Estimates, from a fitted model

# ML-estimated volume per atom [Å^3]; ML-estimated melting point [kelvins]; ML-estimated thermal conductivity [W/(m K)]; ML-estimated modulus of rigidity [GPa]
CeNi<sub>2</sub>Ga = 16.88 1340 13.3 32
Al<sub>2</sub>Ni<sub>3</sub>H<sub>12</sub>O<sub>12</sub> = 7.44 945 3.18 48
NiAgPO<sub>4</sub> = 11.27 1256 1.77 38
Li5BiMo4O16 = 13.38 1053 1.52 26
NaCu6Br6 = 23.3 747 0.56 10
Pr<sub>2</sub>Cd<sub>5</sub>Se = 24.8 1287 11.2 28
Rb<sub>7</sub>HoMn<sub>3</sub>As<sub>6</sub>S<sub>20</sub> = 27.4 904 0.85 11
Sr<sub>3</sub>Lu<sub>2</sub>O<sub>6</sub> = 15.74 2283 2.14 57
BaCo<sub>2</sub>Au<sub>2</sub> = 20.5 1315 9.7 28
Sr<sub>2</sub>LuCu<sub>3</sub>Pb<sub>2</sub>O<sub>8</sub> = 14.11 1508 2.21 53
Na<sub>2</sub>GeNiO<sub>4</sub> = 12.97 1517 3.92 32
TiCo<sub>0.28</sub>Be<sub>0.72</sub>O<sub>3</sub> = 9.63 1752 3.45 90
Sc3Pt4Si4 = 15.62 1964 5.4 80
SnH<sub>16</sub>P<sub>2</sub>C<sub>6</sub>Br<sub>2</sub> = 12.22 347 1.46 5.1
RbBiSBr2O4 = 22.0 800 0.66 11
PCuTe₂O₇ = 13.49 988 1.62 30
Eu<sub>0.6</sub>Sr<sub>0.4</sub>Br<sub>2</sub> = 33.1 993 0.92 12
RbHg<sub>5</sub> = 28.7 404 10.3 6.4
BKTe2 = 31.9 811 1.78 7.9
RbCeAsO<sub>5</sub> = 17.17 1393 2.35 27
NaVH<sub>2</sub>O<sub>4</sub> = 11.23 711 2.04 19
Tl<sub>2</sub>PbCl<sub>6</sub> = 28.4 613 0.52 8
H<sub>8</sub>Ca<sub>2</sub>S<sub>2</sub>I<sub>3</sub>BrN<sub>4</sub> = 17.73 645 0.92 8
Nb<sub>2.9</sub>Ta<sub>0.1</sub>Sb = 18.29 2147 9.4 90